These calculated values have been blurred a little, so none is exact

| formula | symmetry | case | method | remark | result |
|---|---|---|---|---|---|
| C | Fd-3m | Mg on the C sublattice adjacent to one Si atom in place of a host C atom | approximate HSE06 | - | binding energy associated with Mg_C(-2) + Si_C(0) → Mg_C–Si_C(-2) -1.3 eV |
| baddeleyite (ZrO2) | - | gallium atom occupying a zirconium site next to germanium at a zirconium site | approximate HSE06 | - | binding energy (positive if they attract) (Fermi level at the conduction band's bottom) 0.2 eV |
| hexagonal La2O3 | P-3m1 | nearest-neighbour configuration of the F_O substitutional defect and a vacancy left by a missing La atom | approximate HSE06 | the host may rearrange around F_O–v_La(0); F_O–v_La can rearrange into a lower defect | ε(0/-2) above the valence band maximum 1.34 eV |
| Hf0.5Zr0.5O2 in hafnia's polar orthorhombic form, with Hf and Zr in alternate (001) planes | - | substitutional aluminum on the zirconium sublattice next to yttrium substituting for zirconium | approximate HSE06 | the host may rearrange around Al_Zr–Y_Zr(+1) | +1/0 thermodynamic level (from VBM) 0.92 eV |
| cubic InP | F-43m | C substituting for P immediately neighbouring Be at a site normally held by In | approximate HSE06 | - | ε(-1/-2) above the valence band maximum 0.25 eV |
| quartz-type GeO2 | - | nearest-neighbor pair of the O vacancy and an Al_Ge substitution | approximate HSE06 | a lower state of Al_Ge–v_O(+2) may be missing | binding energy (attraction positive) for Al_Ge(0) + v_O(+2) → Al_Ge–v_O(+2) 0.48 eV |
| Si2N2O | Cmc21 | Al_Si-O_N complex | approximate HSE06 | the host may rearrange around Al_Si–O_N(-2) | charge transition level (0/-2) below the conduction band minimum 1.65 eV |
| LaAlO3 | R-3c | Co atom at an interstitial site [0], rhombohedral, unpaired electrons: 1 | approximate HSE06 | - | diffusion barrier (in all three dimensions) 1.45 eV |